crystal & functional & remark & Schottky barrier to the conduction band [eV] \\
\hline
4H-SiC(0001) with a Co overlayer & ML-r²SCAN with HSE06 band edges & this method failed a lab check & 1.61 \\
CdSe(000-1) with a Hf3Rh5 overlayer & ML-r²SCAN with HSE06 band edges & this method failed a lab check & 0.11 \\
Si(110) with a LaOs2 overlayer, with As segregation & ML-r²SCAN with HSE06 band edges & this method failed a lab check & 0.39 \\
AlGaN2(000-1) with a ZrZn overlayer & ML-r²SCAN with HSE06 band edges & this method failed a lab check & 1.36 \\
Si(111) with an Y2Au overlayer & ML-r²SCAN with HSE06 band edges & this method failed a lab check & 0.24 \\
PdSn on 4H-SiC(000-1) & ML-r²SCAN with HSE06 band edges & this method failed a lab check & 1.40 \\
ErAs on AlN(000-1) & ML-r²SCAN with HSE06 band edges & this method failed a lab check; 4f levels left out & 2.66 \\
Y2Au on Si(111), with segregated Ca & ML-r²SCAN with HSE06 band edges & this method failed a lab check & 0.31 \\